crystal, symmetry, theory, C11 [GPa]
Ag3Bi3HfS8, P1, ML-r2SCAN+rVV10, 89